| compound | symmetry | system | method | remark | result |
|---|---|---|---|---|---|
| O9V2Zn4 | P21 | H at an interstitial site | ML-DD-RSH-CAM | further charges may be stable | transition level above valence band (+1/0) 2.88 eV |
| CaLiS3Sc | Cmcm | - | ML-r2SCAN | - | electronic permittivity by r2SCAN 5.66 |
| a-Zr0.11As0.3Te0.59 | - | - | ML-r2SCAN with HSE06's shift | a learned potential made the glass; this method failed a lab check | estimated Tauc gap 0.75 eV |
| Os2Si2Th (112) | I4/mmm | - | ML-r2SCAN | - | adsorption energy of OH by r2SCAN -1.44 eV |
| Sb2AsS2(20-1) (C2/m) deposited on Zr3GeO8(101) (I-42m) | - | - | ML-r2SCAN+rVV10 | this method failed a lab check | work of separation 0.77 J/m² |
| Ge2TeS3 | I-4 | (110) surface | ML-r2SCAN+rVV10 | - | ionization energy 5.88 eV |
| Si0.84375Ge0.125Sn0.03125–SiGe (Ge content 59.375%) heterointerface on Ge(001) | - | - | ML-HSE06 with spin–orbit coupling | this method failed a lab check | hole barrier from the first layer into the second -0.20 eV |
| BaZnCdTe3 | Cmcm | (130) surface | ML-r2SCAN | - | ionization energy 4.78 eV |